Estimated by a model fitted to DFT

We ran ML-predicted r²SCAN+rVV10 on BaNbO3(110) (Pm-3m) on RbLuO2(0001) (R-3m) (remark: this method failed a lab check: work of separation) and found that its separation work is 0.33 J m⁻². When BiO2(100) (C2/c) on Ca3Ti2O7(110) (Cmc21) is calculated with ML-predicted r²SCAN+rVV10, the separation work is 0.9 J m⁻². We ran ML-predicted r²SCAN+rVV10 on Ti2InN(0001) (P63/mmc) on LaRh2(110) (Fd-3m) and found that its separation work is 4.3 J m⁻². We ran ML-predicted r²SCAN+rVV10 on Sr(001) on Nb2C(01−12) (anti-CdI2 structure) (remark: this method has passed no lab check, and failed one on pairs that react) and found that its ideal work of separation (W_sep) is 1.48 J m⁻². When NbN(100) (Fm-3m) on AuZn(100) (Pm-3m) is calculated with ML-predicted r²SCAN+rVV10, the separation work is 2.17 J m⁻². We ran ML-predicted r²SCAN+rVV10 on TiSi(210) (Pnma) on TaSb2(10-1) (C2/m) and found that its separation work is 1.35 J m⁻². When Co(100) (Fm-3m) on Nb3Au(100) (Pm-3n) is calculated with ML-predicted r²SCAN+rVV10, the separation work is 4.01 J m⁻². We ran ML-predicted r²SCAN+rVV10 on I4/mmm Ba2ZrO4(001) on Pna21 BiInO3(110) and found that its separation work is 0.96 J m⁻². When YNi2(111) (Fd-3m) on Ta(100) (Im-3m) is calculated with ML-predicted r²SCAN+rVV10, the separation work is 3.41 J m⁻². When Fm-3m GeTe(100) on P63/mmc SrAgP(10-10) is calculated with ML-predicted r²SCAN+rVV10, the separation work is 0.69 J m⁻². We ran ML-predicted r²SCAN+rVV10 on TiRu(110) (Pm-3m) on LaS(100) (Fm-3m) and found that its separation work is 2.09 J m⁻². When WC(10-10) (P-6m2) on TaMoN(001) (P4/nmm) is calculated with ML-predicted r²SCAN+rVV10, the separation work is 2.43 J m⁻². When P63/mmc Ru(10-11) on Fm-3m BaF2(111) is calculated with ML-predicted r²SCAN+rVV10 (remark: this method failed a lab check: work of separation), the separation work is 0.75 J m⁻². When ZrC(100) (Fm-3m) on Pt2Ge(10-10) (P-62m) is calculated with ML-predicted r²SCAN+rVV10, the separation work is 2.82 J m⁻². When TaP(001) (I41md) on GaN(100) (F-43m) is calculated with ML-predicted r²SCAN+rVV10 (remark: this method failed a lab check: work of separation), the separation work is 6.18 J m⁻². When BaTiO3(11-20) (R3m) on ZnAl2O4(110) (Fd-3m) is calculated with ML-predicted r²SCAN+rVV10, the separation work is 2.77 J m⁻².